Estimated by a model fitted to DFT

Crystal, Space group, Case, Functional, Result
wurtzite gallium nitride, P6_3mc, pair made of carbon replacing gallium and tantalum replacing gallium, ML-predicted DFT-HSE06, pair binding energy for C(Ga)[+] + Ta(Ga)[+] -> (C(Ga)-Ta(Ga))[2+] (positive = bound) 0.29 eV
4H-SiC, P63mc, H on C's site next to Se on Si's site, ML-estimated DFT-HSE06, pair binding energy for H(C)[2-] + Se(Si)[0] -> (H(C)-Se(Si))[2-] (positive = bound) 2.25 eV
zircon-type hafnium silicate, -, pair made of magnesium replacing hafnium and an iron interstitial, estimated DFT-HSE06, pair binding energy for EF at the VBM (positive = bound) 1.61 eV
monoclinic ZrO2, P21/c, N on O's site next to interstitial Cu, ML-DFT-HSE06, pair binding energy for N(O)[2+] + Cu(i)[2+] -> (N(O)-Cu(i))[4+] (positive = bound) -0.45 eV
diamond cubic silicon, -, pair made of a silicon vacancy and a nitrogen interstitial, surrogate DFT-HSE06, pair binding energy for EF at the CBM (positive = bound) 2.32 eV
InGaZnO4 (IGZO), P2/m, "pair made of hafnium replacing indium and magnesium replacing indium, an ordered alloy", ML-estimated DFT-HSE06, pair binding energy for neutral defects (positive = bound) 2.95 eV
baddeleyite-type hafnium oxide, -, pair made of rhenium replacing hafnium and tungsten replacing hafnium, estimated DFT-HSE06, pair binding energy for Re(Hf)[+] + W(Hf)[+] -> (Re(Hf)-W(Hf))[2+] (positive = bound) -0.08 eV
diamond-cubic germanium, -, pair made of platinum at a substitutional site and zinc at a substitutional site, estimated DFT-HSE06, pair binding energy for EF at the CBM (positive = bound) 0.03 eV
low quartz (silica), -, pair made of lithium replacing silicon and a potassium interstitial, ML-DFT-HSE06, pair binding energy for Li(Si)[-] + K(i)[+] -> (Li(Si)-K(i))[0] (positive = bound) 2.78 eV
tetragonal SrTiO3, I4/mcm, Mo on Sr's site next to Na on Sr's site, ML-DFT-HSE06, pair binding energy for EF at midgap (positive = bound) 0.06 eV
cubic indium phosphide, F-43m, pair made of fluorine replacing phosphorus and gallium replacing indium, ML-estimated DFT-HSE06, pair binding energy for F(P)[2+] + Ga(In)[0] -> (F(P)-Ga(In))[2+] (positive = bound) 0.3 eV
β-gallium oxide, -, pair made of carbon replacing oxygen and nitrogen replacing oxygen, ML-DFT-HSE06, pair binding energy for C(O)[3+] + N(O)[0] -> (C(O)-N(O))[3+] (positive = bound) 3.25 eV
ZB gallium arsenide, -, pair made of yttrium replacing gallium and zinc replacing gallium, ML-estimated DFT-HSE06, pair binding energy for Y(Ga)[0] + Zn(Ga)[-] -> (Y(Ga)-Zn(Ga))[-] (positive = bound) 0.03 eV
3C-gallium phosphide, -, pair made of selenium replacing phosphorus and a gallium vacancy, surrogate DFT-HSE06, pair binding energy for neutral defects (positive = bound) 2.78 eV
bixbyite indium oxide, Ia-3, pair made of zinc replacing indium and an indium vacancy, ML-predicted DFT-HSE06, pair binding energy for Zn(In)[-] + V(In)[0] -> (Zn(In)-V(In))[-] (positive = bound) 0.5 eV
beta-Si3N4, P63/m, Ga on N's site next to Mg on Si's site, ML-DFT-HSE06, pair binding energy for Ga(N)[0] + Mg(Si)[2-] -> (Ga(N)-Mg(Si))[2-] (positive = bound) -0.07 eV
α-calcium fluoride, -, pair made of iodine replacing fluorine and sodium replacing calcium, ML-DFT-HSE06, pair binding energy for I(F)[3+] + Na(Ca)[0] -> (I(F)-Na(Ca))[3+] (positive = bound) 1.92 eV
rhombohedral perovskite lanthanum aluminate, -, pair made of molybdenum replacing lanthanum and tantalum replacing lanthanum, ML-predicted DFT-HSE06, pair binding energy for Mo(La)[2-] + Ta(La)[0] -> (Mo(La)-Ta(La))[2-] (positive = bound) 0.84 eV
ordered Hf0.5Zr0.5O2, Pc, "pair made of indium replacing hafnium and tantalum replacing hafnium, an ordered alloy", estimated DFT-HSE06, pair binding energy for In(Hf)[-] + Ta(Hf)[4-] -> (In(Hf)-Ta(Hf))[5-] (positive = bound) -0.35 eV
hexagonal boron nitride, -, pair made of carbon replacing boron and silicon replacing boron, surrogate DFT-HSE06, pair binding energy for C(B)[+] + Si(B)[0] -> (C(B)-Si(B))[+] (positive = bound) 0.36 eV
wurtzite AlN, P63mc, Sb on Al's site next to Zr on Al's site, ML-DFT-HSE06, pair binding energy for Sb(Al)[0] + Zr(Al)[0] -> (Sb(Al)-Zr(Al))[0] (positive = bound) 0.97 eV
zincblende Si0.5Ge0.5, -, "pair made of phosphorus replacing germanium and a chromium interstitial, an ordered alloy", ML-DFT-HSE06, pair binding energy for P(Ge)[+] + Cr(i)[+] -> (P(Ge)-Cr(i))[2+] (positive = bound) -0.24 eV
cuprite cuprous oxide, -, pair made of strontium replacing copper and a lithium interstitial, estimated DFT-HSE06, pair binding energy for neutral defects (positive = bound) 1.07 eV
2H-WSe2, P63/mmc, Zr on W's site next to interstitial H, ML-DFT-HSE06, pair binding energy for Zr(W)[-] + H(i)[+] -> (Zr(W)-H(i))[0] (positive = bound) 0.74 eV